Approximate values from a learned model for real and hypothetical materials (not simulated directly):

Within ML-r²SCAN, FeZn6MgBa (Pm) is found to have a shear modulus of 23 GPa.
Fe2Zn7O10 (R3m) was studied in ML-r2SCAN+U, where its shear modulus equals 46 GPa.